# Learned estimates of DFT results (not simulated directly)

Interstitial O in Ca5Tl6O14 (space group Cmc21) was studied in ML-HSE06 (remark: further charges may be stable), where its donor level (+1/0) above E_v equals 0.99 eV.